Estimates, from a fitted model

# ML-estimated band gap E_g [electronvolts]; ML-estimated enthalpy of formation from the elements [eV/atom]; ML-estimated shear modulus [gigapascals]; ML-estimated bulk modulus [GPa]; ML-estimated volume per atom [Å^3]
Cu2O0.82N0.18 = 2.25 -0.42 11.2 109 13.2
Ag1.88Cu0.12Se = 0.50 -0.14 13.1 62 20
monoclinic Cs3HSe1.9S0.1O8 (P2_1/m) = 5.41 -1.5 9.2 19.8 19.4
Cs2AgBi0.6Sb0.4Br6 = 2.15 -1.2 9.0 23.2 36
Cd2SI = 2.29 -0.60 13.7 34.0 28
NaErTe1.25Se0.75 = 2.27 -1.6 21.7 36.1 29
Eu2MnSi2S6O = 2.54 -1.7 23.1 51 22
Zn0.1Hg0.9Se = 0.51 -0.27 15.6 55 28
Zn0.06Cd0.94O = 2.57 -1.4 47.0 146 13.0
K2Zr(AlO3)2 = 5.69 -3.2 56 100 13.8
RbSm2Ag3S5 = 2.20 -1.4 24.4 53 24
K0.2Na0.8Sr4B3O9 = 5.42 -3.0 35.1 72 13.3
NaNbSi2O7 = 4.53 -2.9 47.9 80 12.6
P4/nmm LiGeO = 1.85 -1.5 34.0 52 13.5
Li2CdBr4 = 4.61 -1.5 10.0 22.7 26
Ca2Ti3O8 = 3.33 -3.4 67 137 12.1
Cu1.87Ag0.13ZnSnSe4 = 1.00 -0.48 24.4 60 23
orthorhombic Sr0.99Nd0.01SnO3 (Pnma) = 4.31 -2.6 85 164 13.1
Dy3Fe0.8Ga0.2O6 = 2.93 -3.4 67 161 13.3
Cs3BeIn3I14 = 2.81 -1.0 5.1 9.7 46
Ru0.7Pr0.3S1.92 = 0.75 -0.9 54 108 17.9
P42/mnm KNa5Te3 = 2.45 -1.1 10.4 19.8 33
CsAlSn2S6 = 2.81 -1.0 13.9 22.5 27
Ba3Cd3In4S12 = 2.80 -1.2 19.1 37.7 26
LiSmGeSe4 = 1.99 -1.3 19.1 38.6 25
GaP0.85As0.15 = 2.12 -0.50 54 84 21
Zr0.4Hf0.6S2 = 1.79 -1.8 25.7 37.3 22
Cu1.001Ga4.2106Al0.1754Se8.613 = 1.80 -0.70 23.9 47.1 24
TeS3 = 1.99 0.00 9.9 14.3 26
NClO2 = 3.63 -0.10 4.71 8.5 17.0
MgInSe2Te = 1.90 -0.9 16.3 33.8 28
MgCd2V2O8 = 3.11 -2.2 42.7 107 12.5